Machine-learning estimates, not calculations

We ran ML-estimated HSE06 on the Ni(i)-H(i) complex in 4H-SiC and found that its E_b for (H(i)–Ni(i))^{-1} from H(i)^{-1} + Ni(i)^{0} (energy cost of separating the pair) is 0.58 eV.
When the Hf(i)-Co(i) complex in baddeleyite-type HfO2 is calculated with surrogate HSE06 (remark: shallow levels aren't counted), the ε(+6/+5) − E_v is 1.94 eV.